Provenance: each value below was estimated by a machine-learned model emulating the named method, and none was calculated or measured. Some random noise has been added.

The ML-estimated DFT (r2SCAN) value of the interfacial dopant segregation energy for an extra Pt atom between lattice sites at the interface between Y2C (relaxed from COD 1531888) and Si(001) (remark: an idealized interface) is -3.18 eV.
According to ML-estimated DFT (r2SCAN), the segregation energy for substitutional Te on the Si site placed at the Ca5Ge3-on-Si(110) interface (remark: an idealized interface) equals -2.8 eV.
Density functional theory with ML-estimated r2SCAN+rVV10 puts the relaxed separation work for Hf-terminated HfB2(0001) covered first with an amount of H equivalent to 1/3 ML and then with TiN(001) (remark: this method has passed no lab check, and failed one on pairs that react) at 1.3 J/m^2.
This section concerns the Sn4V complex in diamond-cubic Ge (Fd-3m) with interstitial Mo attached, whose neutral-interstitial binding energy in ML-estimated hybrid DFT (HSE06) is about 1.9 eV.
For the energy of segregation (dopant at the optimal interface site minus dopant in the semiconductor) of the Pd/Si(111) heterointerface hosting one Ag atom in an interstitial position (remark: an idealized interface), ML-estimated DFT (r2SCAN) yields about -1.7 eV.
The ML-estimated hybrid DFT (HSE06) data give the E$_b$ (positive means attraction) for neutral defects for F replacing Se neighboring an interstitial Al atom in zinc-blende ZnSe as 2.27 eV.
The short answer is that the ML-estimated DFT (r2SCAN) segregation energy per dopant atom for the Sn-on-Si substitution at the buried interface of Cr3Ga-covered Si(111) (remark: an idealized interface) is -0.5 eV.
What does ML-estimated hybrid DFT (HSE06) give for the binding energy (positive if they attract) (between neutral defects) of S on Si's site next to Se on Si's site in diamond cubic Si (Fd-3m)? 2.1 eV.
Q: What is the ML-estimated hybrid DFT (HSE06) Eb for neutral defects (energy released on pairing) for the Be-Cu pair (Be_{Hf}–Cu_{i}) in m-HfO2? A: about 5.52 eV.
Question: For Au(001) bonded to W2C(101) with B at an areal density of 4.7 nm^-2 in between (remark: this method has passed no lab check, and failed one on pairs that react), what is the work of adhesion (energy per area to part the interface into relaxed surfaces, leaving the impurity where the energy is lower) in ML-estimated r2SCAN+rVV10? Answer: 2.2 J/m^2.
ML-estimated DFT (r2SCAN) predicts the impurity-modified work of separation for In(101) bonded to polar orthorhombic hafnia-structured HfO2(100) with B impurities at 2.6e14 cm⁻² in between (remark: not checked against measurements) to be 0.4 J/m^2.
Evaluating the relaxed interfacial work of separation for a layer of Nb(110) on a substrate of Mo2C(111) with 6.1e14 atoms/cm² of Ti sandwiched between them (remark: this method has passed no lab check, and failed one on pairs that react) with ML-estimated r2SCAN+rVV10 gives about 4.6 J/m^2.
Modelling Fe on Cd's site next to interstitial Hf in zinc-blende CdTe (F-43m) with ML-estimated hybrid DFT (HSE06), one finds that the pairing energy (energy released on pairing) for neutral pair from neutral constituents is about 2.3 eV.
Within the ML-estimated r2SCAN+rVV10 approximation, the work of separation for the NiAl(110)/LaScO3(100) interface after the addition of F at 0.69 monolayer coverage (remark: this method failed a lab check: a work of adhesion's change between two substrates) takes the value 1.8 J/m^2.
Turning to a lanthanum dopant on a titanium site complexed with a manganese dopant on a titanium site in anatase (TiO2), the ML-estimated hybrid DFT (HSE06) E_b (neutral pair from neutral constituents, isolated defects minus complex) amounts to 1.2 eV.
ML-estimated DFT (r2SCAN) predicts the interfacial work of separation (both surfaces relaxed, impurity retained by the one that binds it more strongly) for Ru(0001) on V-terminated VB2(0001) with 0.22 ML of Ti where the two meet (remark: not checked against measurements) to be 4.2 J/m^2.
